Surrogate-model predictions

ML-HSE run on monoclinic Ga2O3, Be-Na pair (Be_Ga–Na_Ga) (remark: shallow levels aren't counted) finished: acceptor ionization energy (0/−) = 1.2 eV
surrogate HSE run on wurtzite AlN (P63mc), As on Al's site next to Zn on Al's site finished: Eb (As_Al^{2+} + Zn_Al^{-} ⇌ (As_Al–Zn_Al)^{+}, > 0 is attractive) = 1.19 eV
ML-estimated HSE run on ZnO, Al-La pair (Al_Zn–La_Zn) finished: Eb (Fermi energy at the conduction band edge, > 0 is attractive) = -0.38 eV
estimated HSE run on AlAs, vacancy-Cl pair (V_As–Cl_i) finished: Eb (neutral defects, > 0 is attractive) = 2.55 eV
ML-estimated HSE run on cubic Y2O3 (Ia-3), Ga on O's site next to Ta on Y's site (remark: shallow levels aren't counted) finished: (5+/3+) defect level below the bottom of the conduction band = 3.55 eV
surrogate HSE run on ferroelectric orthorhombic HfO2, La-vacancy pair (La_Hf–V_Hf) (remark: shallow levels aren't counted) finished: acceptor ionization energy (0/−) = 1.11 eV
ML-estimated HSE run on 4H-SiC (P63mc), Cl on C's site next to Co on Si's site finished: Eb (neutral defects, > 0 is attractive) = 4.82 eV
surrogate HSE run on diamond cubic Si (Fd-3m), interstitial Cr next to interstitial vanadium (V, which isn't a vacancy) (remark: shallow levels aren't counted) finished: (+/0) defect level above the top of the valence band = 1.06 eV
surrogate r²SCAN run on θ-Al2O3, As_i migration, q=+5 finished: migration barrier = 2.19 eV
ML-estimated HSE run on HfZrO4 (Pc), Al on Hf's site next to As on Zr's site, an ordered alloy (remark: shallow levels aren't counted) finished: (0/2−) defect level above the top of the valence band = 3.6 eV
surrogate HSE run on m-ZrO2, In-Ti pair (In_Zr–Ti_Zr) finished: Eb (In_Zr^{-} + Ti_Zr^{0} ⇌ (In_Zr–Ti_Zr)^{-}, > 0 is attractive) = 0.14 eV
ML-estimated HSE run on GaP, C-Y pair (C_Ga–Y_Ga) finished: Eb (neutral defects, > 0 is attractive) = 0.55 eV
surrogate HSE run on wurtzite GaN (P63mc), vacancy of Ga next to a vacancy of Ga (remark: shallow levels aren't counted) finished: acceptor ionization energy (0/−) = 1.6 eV
surrogate HSE run on ZnSe, C-Zr pair (C_Se–Zr_Zn) finished: Eb (C_Se^{2-} + Zr_Zn^{2+} ⇌ (C_Se–Zr_Zn)^{0}, > 0 is attractive) = 2.09 eV
ML-estimated HSE run on β-Si3N4 (P63/m), Sn-Ti pair (Sn_Si–Ti_Si) finished: Eb (Sn_Si^{0} + Ti_Si^{-} ⇌ (Sn_Si–Ti_Si)^{-}, > 0 is attractive) = 0.01 eV
estimated HSE run on MgO (Fm-3m), F on O's site next to Te on O's site finished: Eb (F_O^{+} + Te_O^{2+} ⇌ (F_O–Te_O)^{3+}, > 0 is attractive) = -0.36 eV
ML-HSE run on quartz (SiO2) (P3221), Te-O pair (Te_O–O_i) (remark: shallow levels aren't counted) finished: (+/0) defect level above the top of the valence band = 2.45 eV
ML-predicted HSE run on 2H-WSe2, B-Cl pair (B_W–Cl_i) finished: Eb (Fermi energy at the valence band edge, > 0 is attractive) = 1.13 eV
ML-HSE run on rutile GeO2, Si-Mn pair (Si_Ge–Mn_i) (remark: shallow levels aren't counted) finished: (4+/3+) defect level above the top of the valence band = 0.46 eV
ML-HSE run on CaF2 (Fm-3m), N-Y pair (N_F–Y_Ca) finished: Eb (N_F^{+} + Y_Ca^{+} ⇌ (N_F–Y_Ca)^{2+}, > 0 is attractive) = -0.43 eV
estimated HSE run on Ge, H-Li pair (H_i–Li_i) finished: Eb (H_i^{-} + Li_i^{+} ⇌ (H_i–Li_i)^{0}, > 0 is attractive) = 0.92 eV
ML-estimated r²SCAN run on Y3Al5O12 (Ia-3d), In migration by the interstitial mechanism, garnet, charge +3 finished: migration barrier = 1.08 eV
ML-estimated HSE run on wurtzite BeO (P63mc), Re on Be's site next to Sc on Be's site finished: Eb (Re_Be^{2+} + Sc_Be^{+} ⇌ (Re_Be–Sc_Be)^{3+}, > 0 is attractive) = -1.25 eV
estimated HSE run on hexagonal La2O3 (P-3m1), Na-H pair (Na_La–H_i) finished: Eb (Na_La^{0} + H_i^{+} ⇌ (Na_La–H_i)^{+}, > 0 is attractive) = 0.59 eV